## ZnGeAsP (Cc), N atom occupying a Ge lattice site (NGe)
ML-DD-RSH-CAM results
remark: further charges may be stable
(+1/0) level's depth below the conduction band minimum: 0.85 eV

## lanthanum vanadate (I4$_1$/amd), Cl atom occupying an O lattice site (Cl$_\text{O}$)
ML-HSE06 results
remark: further charges may be stable
(+1/0) level's depth below the conduction band minimum: 1.54 eV